Estimates, from a fitted model

For each compound: ML-estimated point of fusion [kelvins]; ML-estimated atomic volume Ω [Å³]; ML-estimated Debye temperature [K]; ML-estimated shear modulus [GPa]; ML-estimated incompressibility [gigapascals]
Y2Ga17 730, 18.66, 289, 34, 70
Ca2Al2GeO7 1800, 13.29, 476, 35, 98
Rb2W3 1300, 30.6, 146, 17, 33.3
Cl2Os 910, 21.0, 175, 18, 34.7
DySbW 2200, 22.0, 253, 56, 117
Lu26In9Ir8 1600, 23.9, 194, 39, 85
NaCo2 1100, 14.73, 320, 33, 84
BrO2 (Im-3) 350, 16.88, 199, 11, 15.6